Estimated by a model fitted to DFT

LuPd(110) [Pm-3m] deposited on CuAlSe2(110) [I-42d] by estimated r2SCAN+rVV10 (remark: this method failed a lab check: work of separation) => ideal work of separation (W_sep) 1.59 J/m^2
I4/mmm ZrAl3(001) on Fm-3m Co2MnSi(111) by estimated r2SCAN+rVV10 => ideal work of separation (W_sep) 4.01 J/m^2